Surrogate-model predictions

Formula, Space group, System, Theory, Result
SiC, #216, "diffusion of interstitial vanadium, 3C, charge state 0", surrogate r²SCAN, migration barrier 2.56 eV
rutile SnO2, -, interstitial I atoms with charge +1, ML-estimated r2SCAN, diffusion barrier 0.59 eV
HfO2, P21/c, "Bi interstitial in the +5 charge state, monoclinic", surrogate r2SCAN, diffusion barrier 2.38 eV
SnO, P4/nmm, "Br_O bound to a nearest-neighbour O vacancy in charge state +1, tetragonal", surrogate r2SCAN, migration barrier 1.98 eV
BAs, -, "mobile interstitial Nb [-1], zinc-blende", surrogate r2SCAN, migration barrier 2.54 eV
quartz-type GeO2, -, 0 state of Ag(i), ML-predicted r2SCAN, activation energy for migration 0.2 eV
cubic BN, -, interstitially diffusing Cr carrying total charge 0, ML-estimated r2SCAN, migration barrier 2.2 eV
MoS2, -, "interstitially diffusing Ni with charge +1, bulk 2H", ML-estimated r2SCAN, migration enthalpy 0.6 eV
AlAs, F-43m, "I migration by the vacancy mechanism, zinc-blende, on As's site, paired with a vacancy of As, charge +3", surrogate r2SCAN, hopping barrier for long-range diffusion 2.65 eV
ZnO, P63mc, "In_Zn with a neighbouring V_Zn carrying total charge -1, wurtzite", ML-predicted HSE06, migration barrier 1.22 eV
CdTe, -, "0 state of Te-site C with an adjacent Te vacancy, zinc-blende", ML-predicted r2SCAN, migration barrier 1.61 eV
Y3Al5O12, Ia-3d, "interstitial Ge diffusion, garnet, charge 0", ML-estimated r2SCAN, diffusion barrier 0.59 eV
tetragonal zirconium dioxide (ZrO₂), "P4₂/nmc, tetragonal", "diffusion of interstitial vanadium, tetragonal, q=+5", ML-predicted DFT-HSE06, migration barrier 2.38 eV
zinc-blende GaSb, -, interstitial W atoms in the +1 charge state, estimated HSE06, rate-limiting migration barrier 1.22 eV
GaAs, F-43m, "interstitially diffusing Fe [+2], zinc-blende", surrogate r2SCAN, migration barrier 0.56 eV
LiTaO3, R3c, "migration of interstitial In, rhombohedral, charge +1", ML-r2SCAN, migration barrier 1.14 eV
Al2O3, R-3c, "Ni migration by the vacancy mechanism, corundum, on Al's site, paired with a vacancy of Al, charge -2", ML-estimated r2SCAN, long-range migration barrier 2.49 eV
orthorhombic YF3, -, interstitial Te atoms in charge state 0, ML-estimated HSE06, long-range migration barrier 0.66 eV
Cu2O, Pn-3m, "Ta_i in the 0 charge state, cuprite", ML-HSE06, activation energy for migration 1.07 eV
NiSi, Pnma, "Sr hopping via vacancies, orthorhombic, on Si's site, paired with a vacancy of Si", ML-estimated r2SCAN, migration barrier 2.11 eV
bulk 2H-WSe2, -, Fe on interstitial sites in the +1 charge state, estimated r2SCAN, energy barrier for diffusion (excluding formation) 0.84 eV
ZnTe, F-43m, "Be migration by the vacancy mechanism, zinc-blende, on Zn's site, paired with a vacancy of Zn, charge -2", ML-r2SCAN, migration barrier 1.46 eV
CaF2, Fm-3m, "K interstitial, q = +1, fluorite-type", surrogate r2SCAN, migration barrier 2.04 eV
zinc-blende ZnSe, -, Zr in interstitial configuration in the +1 charge state, ML-r2SCAN, diffusion barrier 1.38 eV
GaN, -, "mobile interstitial O in charge state +2, wurtzite", estimated r2SCAN, migration barrier 1.98 eV
LaAlO3, R-3c, "H_i with charge +1, rhombohedral", ML-predicted r2SCAN, migration energy 0.54 eV
Y2O3, Ia-3, "S_O + V_O complex in charge state +2, bixbyite", surrogate HSE06, hopping barrier for long-range diffusion 1.59 eV
Si, -, "Zr_Si + V_Si complex in the -1 charge state, diamond-cubic", surrogate r2SCAN, migration barrier 2.29 eV
Ge, -, "+1 state of the interstitial Si atom, diamond-cubic", ML-predicted r2SCAN, migration barrier 0.73 eV
SiGe, F-43m, "interstitial Ni diffusion, ordered zinc-blende, charge 0", surrogate r2SCAN, migration enthalpy 0.48 eV
anatase TiO2, -, interstitial Hf atoms carrying total charge +2, ML-r2SCAN, energy barrier for diffusion (excluding formation) 1.73 eV
AlN, P63mc, "Co_i in the +3 charge state, wurtzite", estimated r2SCAN, migration barrier 2.77 eV